Learned estimates of DFT results

ML-HSE06 gives Zr substituting for La (ZrLa) in trigonal La$_2$O$_2$Se (P-3m1) (remark: further charges may be stable) a transition level above valence band (0/-1) of 3.09 eV.

ML-r2SCAN+rVV10 gives the (110) surface of In7Ga8SbP16 (I-42m) a surface energy of 0.80 J/m2.

ML-r2SCAN predicts that Ti2FeSi3Ge2 (P4/mmm) has a bulk modulus of 146 GPa.

ML-r2SCAN predicts that a (0001)-oriented hexagonal PrAuPb surface (P6$_3$/mmc) has a work function of 2.19 eV.

ML-r2SCAN+rVV10 predicts that orthorhombic Ba$_4$GeSiS$_8$ (Pmc2$_1$) has a bulk modulus of 41.1 GPa.

ML-r2SCAN predicts that largely disordered Zn3Ir on amorphous HfO2 with 4.5 O/nm² between them (remark: a learned potential made the glass; this method failed a lab check) has an effective work function of 4.70 eV.

ML-r2SCAN predicts that the barium monosilicide/zinc oxide (0001) contact has an interface energy of -2.24 J/m².

ML-HSE06+SOC predicts that magnesium selenide/In$_{0.5625}$Al$_{0.4375}$As grown on GaAs(001) (remark: this method failed a lab check) has an electron barrier from the first layer into the second of -0.34 eV.

ML-r2SCAN and r2SCAN+rVV10 gives Cd3ZnS4 (P-43m) a static dielectric constant of 8.9.

ML-r2SCAN predicts that LaTiNbO6 (P312) (remark: without LO-TO splitting) has a highest zone-center phonon frequency of 731 cm-1.

ML-r2SCAN with hybrid band edges predicts that amorphous Si0.9B0.1O1.95 on 4H-SiC (remark: a learned potential made the glass; this method failed a lab check) has an electron barrier of 3.19 eV.

ML-r2SCAN predicts that the AgMo/hafnium oxide interface (remark: a learned potential made the glass; this method failed a lab check) has an effective work function of 3.86 eV.

ML-r2SCAN+U gives BaCa2V4O12 (P-6) a bulk modulus of 79 GPa.

ML-r2SCAN+rVV10 with HSE06 band edges gives P4/mmm MnPd(001) on Fm-3m ScN(100) (remark: this method failed a lab check) an electron barrier of -0.02 eV.

ML-r2SCAN predicts that tetragonal Tb$_2$PdSb$_4$ (P-4m2) has a phonon-limited resistivity at 300 K of 33.1 μΩ cm.

ML-r2SCAN predicts that the crystalline Zr$_3$Nb/alumina interface (remark: a learned potential made the glass) has a unrelaxed work of separation of 3.98 J/m².